Estimated by a model fitted to DFT

ML-hybrid DFT (HSE06) gives interstitial C next to interstitial Li in monoclinic HfO2 (P21/c) (remark: shallow levels aren't counted) a trap level Et − Ev (3+/2+) of 2.7 eV. estimated hybrid DFT (HSE06) gives the Cl–H complex (Cl_Si–Hᵢ) in 4H-SiC a complex binding energy (isolated defects minus complex) for Cl_Si¹⁺ + Hᵢ¹⁺ ⇌ (Cl_Si-Hᵢ)²⁺ of 1.69 eV.